Estimates for ideal, clean interfaces

formula & functional & remark & W$_{sep}$ [J/m2] \\
\hline
ScAlN$_2$(010) [wurtzite (10-10)] with an AgScSe$_2$(10-12) overlayer & ML-r²SCAN+rVV10 & - & 1.34 \\
cubic LaAlO$_3$(110) with a V$_3$B$_4$(001) overlayer & ML-r²SCAN+rVV10 & this method failed a lab check: work of separation & 2.2 \\
P63/mmc Zr(0001) on P63/m Ti3Se4(10-10) & ML-r²SCAN+rVV10 & - & 2.3 \\
P63/mmc Nd(0001) on Fm-3m Li2Te(110) & ML-r²SCAN+rVV10 & this method failed a lab check: work of separation & 0.79 \\
HfO$_2$(010) [Pbca] with a VRh$_3$(110) overlayer & ML-r²SCAN+rVV10 & this method failed a lab check: work of separation & 2.52 \\
Ta$_2$GaC(0001) with a HfW$_2$(100) overlayer & ML-r²SCAN+rVV10 & - & 5.08 \\
Cu(001) in contact with ZrO$_2$(210) (polar orthorhombic hafnia structure) & ML-r²SCAN+rVV10 & this method failed a lab check: a work of adhesion's change between two substrates & 1.17 \\
PtTe$_2$(0001) with a Pb(110) overlayer & ML-r²SCAN+rVV10 & - & 0.63 \\
Ir(111) in contact with Mo-terminated SrMoO$_3$(001) (cubic perovskite type) & ML-r²SCAN+rVV10 & this method has passed no lab check, and failed one on pairs that react & 2.8 \\
Au$_2$O$_3$(110) with a Fe(110) overlayer & ML-r²SCAN+rVV10 & this method failed a lab check: work of separation & 4.62 \\
P-4m2 InGaP2(100) [zincblende (110)] on P63mc PbI2(0001) & ML-r²SCAN+rVV10 & - & 0.21 \\
Ce(111) on MoSi2(001) (molybdenum disilicide structure) & ML-r²SCAN+rVV10 & this method has passed no lab check, and failed one on pairs that react & 3.24 \\
Co(0001) on LaInO3(100) (orthorhombic perovskite structure) & ML-r²SCAN+rVV10 & this method failed a lab check: a work of adhesion's change between two substrates & 1.85 \\
NbGe$_2$(0001) with an YPt$_3$(111) overlayer & ML-r²SCAN+rVV10 & - & 3.41 \\
KYS$_2$(0001) with an IrGe(001) overlayer & ML-r²SCAN+rVV10 & this method failed a lab check: work of separation & 0.38 \\
C2/m Ni3Sn4(20-1) on Pnma ZrGe(001) & ML-r²SCAN+rVV10 & - & 2.49 \\